# Properties predicted by machine learning for possibly hypothetical materials (not calculations)

Crystal; Symmetry; Theory; ΔHf [eV per atom]
Ga2SnHgBi4; P63/mmc; ML-r2SCAN+rVV10; 0.14
CoIn2Pd; P4/mmm; ML-r2SCAN meta-GGA; -0.21
Ag2Ge6La2TiY3; Fm-3m; ML-r2SCAN meta-GGA; -0.74
Mg5In2Sn2; C2/m; ML-r2SCAN meta-GGA; -0.07
In2Ni3Sr; P6/mmm; ML-r2SCAN meta-GGA; -0.20
C25H34O3; P1; ML-r2SCAN+rVV10; -0.16
Ca4Mg2O24Sr3V6; P1; ML-r2SCAN meta-GGA; -3.08
K4SSe8Ti2; P21; ML-r2SCAN meta-GGA; -1.19
CrNiPt14; Amm2; ML-r2SCAN meta-GGA; -0.06
PbSr2; Fm-3m; ML-r2SCAN meta-GGA; -0.68
Mg4Ni2O24Pt6Ru3; I4mm; ML-r2SCAN meta-GGA; -1.30
As4SrTh3; Pm-3m; ML-r2SCAN meta-GGA; -1.61